# Neural-network predictions for materials that may not exist

With ML-r2SCAN, we obtain for O12 Sb2 W3 [P-3m1, No. 164] a predicted VBM–CBM gap of 3.7 eV.